At the ML model of the study of a defect (r2SCAN, against HSE06's band edges) level, La on Ca's site in CaSnP2 in I-42d (remark: further charges may be stable) shows a defect's formation energy in mid-gap, under the growth that favours it of 1.03 eV.
At the ML-r2SCAN+rVV10 with HSE06 band edges level, antisite Rb on the Se sublattice in Rb3SeS2 in P321, No. 150 (growth conditions giving the lowest defect formation energy) (remark: further charges may be stable) shows a formation energy with Fermi level in mid gap of 1.71 eV.